Estimated by a model fitted to DFT

crystal; theory; remark; ideal work of separation [J/m^2]
Cmcm CaSO4(010) on Fm-3m Rb2PtCl6(100); ML-r2SCAN+rVV10; -; 0.23
cubic Ge(100) grown on orthorhombic Bi2TeO5(100); ML-r2SCAN+rVV10; -; 0.8
cubic SrMg(100) grown on tetragonal LaOBr(001); ML-r2SCAN+rVV10; this method failed a lab check: work of separation; 0.4
hexagonal Zr5Si3(10-10) grown on cubic NiAl(110); ML-r2SCAN+rVV10; -; 3.49
Pm-3m LiTl(110) on P63/mmc Co(0001); ML-r2SCAN+rVV10; -; 2.18
cubic ErMg(110) grown on orthorhombic Zr3AlN(010); ML-r2SCAN+rVV10; -; 2.83
Fm-3m ThP(100) on I4/mcm Zr2Ni(211); ML-r2SCAN+rVV10; -; 2.46
P-3m1 SnS2(0001) on P-3m1 BaMg2P2(0001); ML-r2SCAN+rVV10; -; 0.55
cubic TbHg(111) grown on rhombohedral KLaTe2(0001); ML-r2SCAN+rVV10; this method failed a lab check: work of separation; 0.73
hexagonal Pt2Ge(10-10) grown on orthorhombic TiSi(210); ML-r2SCAN+rVV10; -; 3.31
Fd-3m SrPd2(100) on I4/m Zr5Te4(100); ML-r2SCAN+rVV10; -; 1.19
orthorhombic GeS(100) grown on tetragonal ZrO2(101); ML-r2SCAN+rVV10; -; 0.55
Ta(110) deposited on MoB2(10−14); ML-r2SCAN+rVV10; this method has passed no lab check, and failed one on pairs that react; 5.45
hexagonal MoSe2(0001) grown on orthorhombic BaSi2O5(100); ML-r2SCAN+rVV10; -; 0.24
Fm-3m TiN(100) on Fm-3m LuS(100); ML-r2SCAN+rVV10; -; 1.02
orthorhombic YGe(111) grown on tetragonal ScVO4(101); ML-r2SCAN+rVV10; this method failed a lab check: work of separation; 1.87